* Yb5CuSn3Pd5Se4 [P4/mmm]: ML-DFT-r2SCAN (remark: probably metallic, and in good metals electrons carry most of the heat) κ_min 0.55 W m⁻¹ K⁻¹
* BaMnTeO6 [P-31c]: ML-DFT-r2SCAN κ_min 1.1 W m⁻¹ K⁻¹
* Mn4ZnCo3Ir8 [P4/mmm, no. 123]: ML-DFT-r2SCAN (remark: probably metallic, and in good metals electrons carry most of the heat) κ_min 1.1 W m⁻¹ K⁻¹
* LiGaF4 [I4_1/a, no. 88]: ML-DFT-r2SCAN κ_min 1.2 W m⁻¹ K⁻¹
* LaRhSb [Pnma, no. 62]: ML-DFT-r2SCAN (remark: probably metallic, and in good metals electrons carry most of the heat) κ_min 0.57 W m⁻¹ K⁻¹
* Ca2V(SbO4)(Sb2O7) [P21/c]: ML-r²SCAN+U κ_min 1.5 W m⁻¹ K⁻¹
* BaNbTeO6 [P-31c, no. 163]: ML-DFT-r2SCAN κ_min 0.8 W m⁻¹ K⁻¹
* Sm2AuGa [P4/mmm, no. 123]: ML-DFT-r2SCAN (remark: probably metallic, and in good metals electrons carry most of the heat) κ_min 0.46 W m⁻¹ K⁻¹
* SrS3Sn [Pm-3m, no. 221]: ML-DFT-r2SCAN (remark: probably metallic, and in good metals electrons carry most of the heat) κ_min 0.69 W m⁻¹ K⁻¹
* Nb2V3C4 [C2/m, no. 12]: ML-DFT-r2SCAN (remark: probably metallic, and in good metals electrons carry most of the heat) κ_min 2.1 W m⁻¹ K⁻¹
* TiZr2Se6 [P-3m1, no. 164]: ML-r²SCAN+rVV10 κ_min 0.52 W m⁻¹ K⁻¹
* YMnAl3Zn8Pd9Ru [Pmmn, no. 59]: ML-DFT-r2SCAN (remark: probably metallic, and in good metals electrons carry most of the heat) κ_min 0.9 W m⁻¹ K⁻¹
* Ba3O2Br [P21/m]: ML-DFT-r2SCAN (remark: probably metallic, and in good metals electrons carry most of the heat) κ_min 0.40 W m⁻¹ K⁻¹
* Zn2AlGe3 [Amm2, no. 38]: ML-DFT-r2SCAN (remark: probably metallic, and in good metals electrons carry most of the heat) κ_min 0.75 W m⁻¹ K⁻¹
* NiWCrV [F-43m]: ML-DFT-r2SCAN (remark: probably metallic, and in good metals electrons carry most of the heat) κ_min 1.2 W m⁻¹ K⁻¹
* Sr3NiTi2O8 [P-3m1]: ML-DFT-r2SCAN κ_min 1.2 W m⁻¹ K⁻¹
* BaLa3Zn2Au2 [Imm2, no. 44]: ML-DFT-r2SCAN (remark: probably metallic, and in good metals electrons carry most of the heat) κ_min 0.32 W m⁻¹ K⁻¹
* Y2Sc2Si2N [I4/mmm, no. 139]: ML-DFT-r2SCAN (remark: probably metallic, and in good metals electrons carry most of the heat) κ_min 1.2 W m⁻¹ K⁻¹
* UCdSi2 [Cmcm, no. 63]: ML-DFT-r2SCAN (remark: probably metallic, and in good metals electrons carry most of the heat) κ_min 0.68 W m⁻¹ K⁻¹
* YSc2TaSi2N6 [C2/m, no. 12]: ML-DFT-r2SCAN (remark: probably metallic, and in good metals electrons carry most of the heat) κ_min 1.9 W m⁻¹ K⁻¹
* Tl2(Se2O5)(SeO3)2 [C2/c, no. 15]: ML-DFT-r2SCAN κ_min 0.58 W m⁻¹ K⁻¹
* Sr4CaLuCu4Ga2O14 [C2]: ML-DFT-r2SCAN (remark: probably metallic, and in good metals electrons carry most of the heat) κ_min 1.3 W m⁻¹ K⁻¹
* K2Pr2EuHO6 [P-1, no. 2]: ML-DFT-r2SCAN κ_min 0.9 W m⁻¹ K⁻¹
* ordered MnNb2V3Si1.5Sn1.5Ge [P4mm, no. 99]: ML-DFT-r2SCAN (remark: probably metallic, and in good metals electrons carry most of the heat) κ_min 1.1 W m⁻¹ K⁻¹
* TaVTi2S8 [Pmm2, no. 25]: ML-r²SCAN+rVV10 (remark: probably metallic, and in good metals electrons carry most of the heat) κ_min 0.71 W m⁻¹ K⁻¹
* Al7Te10 [R32]: ML-r²SCAN+rVV10 κ_min 0.39 W m⁻¹ K⁻¹
* C9H9I3 [P-1]: ML-r²SCAN+rVV10 κ_min 0.48 W m⁻¹ K⁻¹
* ordered Rb0.25Na0.75Li3GeO4 [I4/m, no. 87]: ML-DFT-r2SCAN κ_min 1.4 W m⁻¹ K⁻¹
* Ti2Al2C3 [P-3m1, no. 164]: ML-DFT-r2SCAN (remark: probably metallic, and in good metals electrons carry most of the heat) κ_min 2.4 W m⁻¹ K⁻¹
* Sr2MnMoO6 [P2_1/c, no. 14]: ML-r²SCAN+U κ_min 1.3 W m⁻¹ K⁻¹
* Hf4AuMgC2 [P-6m2, no. 187]: ML-DFT-r2SCAN (remark: probably metallic, and in good metals electrons carry most of the heat) κ_min 0.76 W m⁻¹ K⁻¹
* La6Rh5Zn [Immm]: ML-DFT-r2SCAN (remark: probably metallic, and in good metals electrons carry most of the heat) κ_min 0.42 W m⁻¹ K⁻¹